These notes report only estimates from a machine-learned model of what the named methods would give, not calculations or measurements. Some random noise has been added.

When an adsorbed Cu atom and the O_Mo substitutional defect on neighbouring sites in monolayer MoTe2 is treated with surrogate HSE06, the pairing energy (isolated neutral defects minus neutral pair, positive if bound) is 1.62 eV.
In the case of P occupying one O site and one Si atom in place of a host O atom side by side in quartz-type GeO2 (remark: all defects neutral), the pairwise binding energy from surrogate HSE06 is about 1.8 eV.
The value we adopt for the surrogate HSE06 pair binding energy of the Re_Cd substitutional defect and Se on the Te sublattice side by side in zinc-blende CdTe (remark: all defects neutral) is 0.3 eV.
Surrogate HSE06 | a complex of one Sb atom in place of a host As atom and interstitial Fe at nearest-neighbour separation in In0.5Ga0.5As, with In and Ga in alternate (001) planes (the real alloy is mostly random) | binding energy (drop in energy from two distant neutral defects to one neutral pair) | 0.3 eV
Estimated binding energy (neutral pair relative to its separate neutral parts, positive if bound) for substitutional Bi on the O site adjacent to Sb substituting for O in θ-Al2O3 (surrogate HSE06): 0.61 eV.
The surrogate HSE06 defect-defect binding energy for substitutional Hf on the Zn site in the first coordination shell of the Se vacancy in zinc-blende ZnSe (remark: all defects neutral) is 1.0 eV.
Property: binding energy (separated minus paired, all defects neutral); system: the nearest-neighbour configuration of a vacancy on the Mo sublattice and the Zr adatom in monolayer MoSe2; surrogate HSE06 value: about 6.8 eV.
The surrogate HSE06 functional places the binding energy (cost of moving the two defects far apart, all species neutral) for a pair of adjacent defects in Si2N2O (Cmc21) comprising As on the N sublattice and Pt occupying one N site at 0.41 eV.
Surrogate HSE06 puts the pairwise binding energy for the nearest-neighbour pair of Re occupying one Si site and a vacant Si site in 4H-SiC (remark: all defects neutral) at about 1.6 eV.
What does surrogate HSE06 give for the binding energy (drop in energy from two distant neutral defects to one neutral pair) of H occupying one O site paired with interstitial Nb at nearest-neighbour distance in zircon, ZrSiO4? about 2.03 eV.
Property: neutral-pair binding energy; system: one Mo atom in an interstitial position in the first coordination shell of As occupying one C site in 4H-SiC; surrogate HSE06 value: 0.5 eV.
Here the pair stabilization energy (energy saved by combining two neutral defects into a neutral complex) for a complex of substitutional Cl on the Se site and the Co interstitial at nearest-neighbour separation in bulk 2H-WSe2 is given by surrogate HSE06 as about 0.3 eV.
The surrogate HSE06 number for the neutral binding energy (referenced to the two isolated neutral defects, positive if pairing is favoured) of zinc-blende ZnSe containing the Zn vacancy and P substituting for Zn as nearest neighbours is about 3.4 eV.
Evaluating the binding energy (energy released when two neutral defects form a neutral pair) for Bi occupying one O site and Ga on the Si sublattice in adjacent positions in the orthorhombic Si2N2O lattice with surrogate HSE06 gives 2.0 eV.
Surrogate HSE06 puts the pair binding energy (neutral charge states, negative if unbound) for Ga2O3 (C2/m) containing Te substituting for O and a single P atom replacing O as nearest neighbours at -0.37 eV.
Estimated neutral-pair binding energy (positive when the pair is more stable than its separate neutral parts) for Re substituting for Zr next to Hf at an interstitial site in ZrSiO4 (I41/amd) (surrogate HSE06): 6.67 eV.
